Q: What does an ML model of a learned potential give for melt-quenched amorphous (SiO2)0.663(MgO)0.267(Ta2O5)0.07?
A: The density is 3.17 g/cm3.

Q: What does an ML model of a learned potential give for melt-quenched amorphous Ga10Si9As31Te39Se11?
A: The density is 4.79 g/cm3.

Task: estimate the ML model of a learned potential result for melt-quenched amorphous La0.73Ga0.27O1.245N0.17.
Answer: density 5.63 g/cm3

Q: What does an ML model of a learned potential give for amorphous As32Si9Se24S35?
A: The density is 3.18 g/cm3.

Q: What does an ML model of a learned potential give for melt-quenched amorphous (SiO2)0.802(Al2O3)0.198?
A: The density is 2.33 g/cm3.

Task: estimate the ML model of a learned potential result for melt-quenched amorphous La0.45Si0.29Y0.2Ti0.06O1.001N0.45.
Answer: density 5.12 g/cm3

Task: estimate the ML model of a learned potential result for melt-quenched amorphous (GeO2)0.795(Sc2O3)0.205.
Answer: density 3.66 g/cm3

Q: What does an ML model of a learned potential give for melt-quenched amorphous Ge23Si34As43?
A: The density is 4.24 g/cm3.

Q: What does an ML model of a learned potential give for melt-quenched amorphous Ga10Ge32Sb17Te19S22?
A: The density is 4.85 g/cm3.

Q: What does an ML model of a learned potential give for melt-quenched amorphous Ge6Sb33Te15Se46?
A: The density is 5.17 g/cm3.

Task: estimate the ML model of a learned potential result for amorphous Si83La11Al6 oxynitride with 19% N.
Answer: density 2.94 g/cm3

Task: estimate the ML model of a learned potential result for amorphous As31Te51S18.
Answer: density 4.93 g/cm3